Machine-learning estimates, not calculations

When the As_Si-B_Si associate in β-Si3N4 is calculated with ML-predicted HSE06 hybrid DFT (remark: shallow levels aren't counted), the transition level above valence band (+1/0) is 0.23 eV.
We ran ML-predicted HSE06 hybrid DFT on the Cd_C-P_C associate in cubic diamond (C) and found that its binding energy (positive if they attract) (Fermi level at the conduction band's bottom) is 0.92 eV.
We ran ML-estimated HSE06 hybrid DFT on the Sb_Mg-V_Mg associate in MgO (remark: shallow levels aren't counted) and found that its transition level above valence band (+2/+1) is 0.17 eV.
We ran surrogate HSE06 hybrid DFT on Nb on Mo's site next to Ti on Mo's site in 2H-MoS2 in P63/mmc and found that its binding energy (positive if they attract) (Fermi level at the conduction band's bottom) is -1.02 eV.
When Ca on Hf's site next to Sc on Hf's site in HfZrO4 in Pc (an ordered alloy) is calculated with ML-estimated HSE06 hybrid DFT, the binding energy (positive if they attract) (between neutral defects) is 0.77 eV.
We ran estimated HSE06 hybrid DFT on the Si_Al-N_i associate in corundum (Al2O3) and found that its binding energy (positive if they attract) (Fermi level at mid-gap) is 0.87 eV.
We ran estimated HSE06 hybrid DFT on the Li_Zn-V_Zn associate in cubic ZnS (remark: shallow levels aren't counted) and found that its transition level above valence band (0/-1) is 0.5 eV.
We ran ML-predicted HSE06 hybrid DFT on the Nb_Ga-Na_i associate in GaN and found that its binding energy (positive if they attract) (Nb_Ga(+2) + Na_i(+1) → Nb_Ga–Na_i(+3)) is -0.79 eV.